Estimates, from a fitted model

Each compound, then its ML-estimated formation enthalpy [eV per atom]
Cu4Y5 | -0.25
CdSc2O4 | -3.20
Ba3LaIn3O9 | -2.61
TbCdSi4 | -0.26
LaNaCs2I6 | -1.74
LaNaK2Cl6 | -2.43
VPrSe4 | -1.25
V2Si5 | -0.35
PbFeO3 | -1.41
Tb2Se3 | -2.11
GaH3 | 0.17
Gd3Lu13O24 | -3.88
Ce2K6Te3Br24 | -1.37
CaLi | -0.03
Ca0.04Ru0.96O2 | -1.13
CoAs1.752P1.168 | -0.32
KTe3I7Cl2 | -0.46
Fe2Be2MgN4 | -0.68
NaRbO | -1.31
Zn5P4 | -0.33